Surrogate-model predictions

bixbyite indium oxide (space group Ia-3), C_O–Oᵢ center; ML-estimated HSE06; binding energy (C_O⁵⁺ + Oᵢ⁰ → (C_O-Oᵢ)⁵⁺, energy released on pairing) 2.35 eV